{"formula": "MoSi2(110)/1L MoSSe (Se side down) contact", "xc": "ML-r2SCAN+rVV10 with HSE06 band edges", "remark": "this method failed a lab check", "n-type Schottky barrier [eV]": 0.65}
{"formula": "HfSiS/1L MoSSe (Se side down) contact", "xc": "ML-r2SCAN+rVV10 with HSE06 band edges", "remark": "this method failed a lab check", "n-type Schottky barrier [eV]": 1.17}